compound & symmetry & case & functional & remark & (0/+) CTL above the VBM [eV] \\
\hline
SnTlCsSe₂ & C2/m, monoclinic & selenium vacancy (V(Se)) & ML-r²SCAN with HSE06 band edges & further charges may be stable & 0.58 \\